Machine-learning estimates, not calculations

Within ML-estimated HSE06, titanium substituting for silicon complexed with vanadium substituting for silicon in 4H-CSi (P6₃mc, No. 186) is found to have a binding energy (neutral pair from neutral constituents, energy released on pairing) of 0.21 eV.
A vacancy on the hafnium sublattice complexed with sodium in an interstitial position in monoclinic HfO₄Zr (Pc, No. 7) (ordered alloy) was studied in ML-HSE06, where its binding energy ((V_Hf–Naᵢ)⁻ from V_Hf²⁻ + Naᵢ⁺, energy released on pairing) equals 2.32 eV.
Within estimated HSE06, niobium substituting for tungsten complexed with niobium substituting for tungsten in tungstenite (S₂W) (P6₃/mmc, No. 194) is found to have a binding energy ((Nb_W–Nb_W)²⁻ from Nb_W⁻ + Nb_W⁻, energy released on pairing) of -0.63 eV.
Beryllium in an interstitial position complexed with a sulfur interstitial in molybdenite (MoS₂) (P6₃/mmc, No. 194) was studied in ML-HSE06, where its binding energy ((Beᵢ–Sᵢ)²⁺ from Beᵢ²⁺ + Sᵢ⁰, energy released on pairing) equals 0.67 eV.
Iodine substituting for oxygen complexed with an oxygen interstitial in monoclinic O₂Zr (P2₁/c, No. 14) was studied in surrogate HSE06, where its binding energy ((I_O–Oᵢ)³⁺ from I_O⁺ + Oᵢ²⁺, energy released on pairing) equals 0.71 eV.
Within surrogate HSE06, calcium substituting for gallium complexed with calcium substituting for gallium in GaSb is found to have a binding energy (EF = Ev + Eg/2, energy released on pairing) of -0.33 eV.
N on Ga's site next to interstitial Li in wurtzite GaN (P63mc) was studied in ML-HSE06, where its binding energy ((N_Ga–Liᵢ)²⁺ from N_Ga⁺ + Liᵢ⁺, energy released on pairing) equals 0.22 eV.
Within estimated HSE06, Mo on Hf's site next to Ti on Hf's site in monoclinic HfO2 (P21/c) is found to have a binding energy ((Mo_Hf–Ti_Hf)²⁻ from Mo_Hf⁻ + Ti_Hf⁻, energy released on pairing) of -0.16 eV.
Within estimated HSE06, tantalum substituting for indium complexed with a vacancy on the oxygen sublattice in bixbyite In₂O₃ is found to have a binding energy (EF = Ev + Eg/2, energy released on pairing) of -1.39 eV.
Gallium substituting for lanthanum complexed with niobium substituting for lanthanum in A-type La₂O₃ was studied in surrogate HSE06, where its binding energy (EF = Ev + Eg/2, energy released on pairing) equals 0.46 eV.
Within ML-estimated HSE06, substitutional silver complexed with a silicon interstitial in Si is found to have a binding energy (EF = Ev + Eg/2, energy released on pairing) of 3.01 eV.
Within ML-estimated HSE06, Br on O's site next to Lu on Ga's site in β-Ga2O3 (C2/m) is found to have a binding energy ((Br_O–Lu_Ga)⁺ from Br_O⁺ + Lu_Ga⁰, energy released on pairing) of -0.18 eV.
Within estimated HSE06, molybdenum substituting for silicon complexed with a vacancy on the silicon sublattice in sinoite (N₂OSi₂) is found to have a binding energy ((Mo_Si–V_Si)³⁻ from Mo_Si⁰ + V_Si³⁻, energy released on pairing) of 1.85 eV.
Within ML-estimated HSE06, substitutional arsenic complexed with copper in an interstitial position in Ge is found to have a binding energy ((As_Ge–Cuᵢ)⁰ from As_Ge⁺ + Cuᵢ⁺ + 2 e⁻, energy released on pairing) of 0.1 eV.
Sulfur substituting for arsenic complexed with copper in an interstitial position in AsGa was studied in ML-HSE06, where its binding energy ((S_As–Cuᵢ)²⁺ from S_As⁺ + Cuᵢ⁺, energy released on pairing) equals -0.3 eV.
Within ML-predicted HSE06, sulfur substituting for oxygen complexed with nickel in an interstitial position in rutile O₂Ti (P4₂/mnm, No. 136) is found to have a binding energy (Fermi level at the host's own trapped hole's level, energy released on pairing) of -1.23 eV.
As on Ge's site next to Hf on Ge's site in rutile GeO2 (P42/mnm) was studied in ML-HSE06, where its binding energy (p-type limit, EF = Ev, energy released on pairing) equals 0.12 eV.
Within ML-HSE06, Ag on Ti's site next to Hf on Sr's site in tetragonal SrTiO3 (I4/mcm) is found to have a binding energy ((Ag_Ti–Hf_Sr)²⁺ from Ag_Ti⁰ + Hf_Sr²⁺, energy released on pairing) of 0.29 eV.
Within ML-HSE06, tin substituting for zinc complexed with tantalum substituting for zinc in TeZn is found to have a binding energy ((Sn_Zn–Ta_Zn)⁻ from Sn_Zn⁰ + Ta_Zn⁻, energy released on pairing) of 0.19 eV.
Within ML-HSE06, arsenic substituting for nitrogen complexed with a nitrogen interstitial in AlN is found to have a binding energy (neutral pair from neutral constituents, energy released on pairing) of 0.61 eV.
Within ML-predicted HSE06, chlorine substituting for oxygen complexed with nickel in an interstitial position in α-BeO is found to have a binding energy (EF = Ev + Eg/2, energy released on pairing) of 0.37 eV.
Interstitial K next to interstitial Li in C (Fd-3m) was studied in ML-HSE06, where its binding energy ((Kᵢ–Liᵢ)⁰ from Kᵢ⁺ + Liᵢ⁻, energy released on pairing) equals 2.65 eV.
Within ML-estimated HSE06, chlorine substituting for sulfur complexed with lithium substituting for zinc in zinc-blende SZn is found to have a binding energy ((Cl_S–Li_Zn)⁰ from Cl_S⁺ + Li_Zn⁻, energy released on pairing) of 0.85 eV.
F on O's site next to Mg on Sn's site in rutile SnO2 (P42/mnm) was studied in surrogate HSE06, where its binding energy (neutral pair from neutral constituents, energy released on pairing) equals 3.07 eV.
Arsenic substituting for oxygen complexed with copper in an interstitial position in α-quartz O₂Si was studied in surrogate HSE06, where its binding energy ((As_O–Cuᵢ)⁰ from As_O⁻ + Cuᵢ⁺, energy released on pairing) equals 2.18 eV.
Within surrogate HSE06, beryllium substituting for aluminum complexed with carbon substituting for oxygen in alpha-Al₂O₃ (R3̄c, No. 167) is found to have a binding energy ((Be_Al–C_O)⁵⁺ from Be_Al⁻ + C_O⁶⁺, energy released on pairing) of 4.5 eV.
Within estimated HSE06, C on As's site next to interstitial Fe in cubic BAs (F-43m) is found to have a binding energy ((C_As–Feᵢ)⁺ from C_As⁻ + Feᵢ²⁺, energy released on pairing) of 1.67 eV.
Strontium substituting for lanthanum complexed with lithium in an interstitial position in rhombohedral AlLaO₃ was studied in ML-estimated HSE06, where its binding energy ((Sr_La–Liᵢ)⁰ from Sr_La⁻ + Liᵢ⁺, energy released on pairing) equals 0.22 eV.
Lanthanum substituting for silicon complexed with yttrium substituting for hafnium in zircon-type HfO₄Si was studied in ML-HSE06, where its binding energy ((La_Si–Y_Hf)²⁺ from La_Si²⁺ + Y_Hf⁰, energy released on pairing) equals 0.4 eV.
Within ML-HSE06, Ta on Ga's site next to Zr on In's site in InGaZnO4 (P2/m) (an ordered alloy) is found to have a binding energy ((Ta_Ga–Zr_In)³⁺ from Ta_Ga²⁺ + Zr_In⁺, energy released on pairing) of -0.34 eV.
Cadmium substituting for zinc complexed with nitrogen substituting for oxygen in OZn was studied in ML-HSE06, where its binding energy (n-type limit, EF = Ec, energy released on pairing) equals 0.02 eV.
Within ML-predicted HSE06, sodium substituting for silicon complexed with scandium substituting for silicon in β-N₄Si₃ is found to have a binding energy (neutral pair from neutral constituents, energy released on pairing) of 1.04 eV.